Predictions of a model fitted to DFT for real and hypothetical materials (not first-principles results)

ML-r2SCAN and HSE06 predicts that Rb3V5O14 (C2) has a static permittivity of 8.8.
ML-r2SCAN and r2SCAN+rVV10 gives Cs6Po2Se (Immm) a static permittivity of 7.3.
ML-r2SCAN and r2SCAN+rVV10 predicts that PtSnS4 (C2/m) has a static permittivity of 13.0.
ML-r2SCAN and r2SCAN+rVV10 predicts that Ba5In2GeSb2TeS4 (P-1) has a static permittivity of 15.9.
ML-r2SCAN meta-GGA predicts that Fr2GeSi3O9 (P63/m) has a static permittivity of 7.7.
ML-r2SCAN and r2SCAN+rVV10 gives Cd2Zn2Te3Se (C2) a static permittivity of 10.4.
ML-r2SCAN and r2SCAN+rVV10 predicts that Fr3Sb2Br9 (P-3m1) has a static permittivity of 11.4.
ML-r2SCAN meta-GGA gives Rb3La2YO6 (C2/m) a static permittivity of 18.5.
ML-r2SCAN meta-GGA predicts that Zn2TiO4 (C2/m) has a static permittivity of 49.0.
ML-r2SCAN meta-GGA predicts that Ca14ZrMn7O30 (P-1) has a static permittivity of 24.2.
ML-r2SCAN and r2SCAN+rVV10 predicts that Cs2MoTe6 (P-6m2) has a static permittivity of 13.4.
ML-r2SCANh predicts that Ca2Be3Ga2S4O4 (P21/c) has a static permittivity of 9.7.
ML-r2SCAN meta-GGA predicts that SnSc2S4 (Pnma) has a static permittivity of 55.9.
ML-r2SCAN meta-GGA predicts that SrGeN2 (I-42d) has a static permittivity of 16.5.
ML-r2SCAN and HSE06 gives Fe2MgF6 (Pnnm) a static permittivity of 5.62.
ML-r2SCAN meta-GGA predicts that BaZrTiO5 (C2/c) has a static permittivity of 34.4.
ML-r2SCANh gives Tm3In2CuTeAs2S7 (Pmn21) a static permittivity of 15.5.
ML-r2SCAN meta-GGA predicts that ScCoF6 (R-3) has a static permittivity of 7.1.
ML-r2SCANh predicts that La4In7Ga21As32 (F-43m) has a static permittivity of 16.7.
ML-r2SCAN meta-GGA gives CdCu3O4 (P3m1) a static permittivity of 12.1.
ML-r2SCAN and r2SCAN+rVV10 gives Sr3YInS6 (R-3c) a static permittivity of 14.2.
ML-r2SCAN+U+rVV10 and HSE06 predicts that VCr2F12 (Pc) has a static permittivity of 6.6.
ML-r2SCAN+rVV10 and HSE06 predicts that Na2Li3Ca2Mg3In5S15 (P1) has a static permittivity of 9.1.
ML-r2SCAN+U and HSE06 predicts that Ca2SnIrO6 (P21/c) has a static permittivity of 15.9.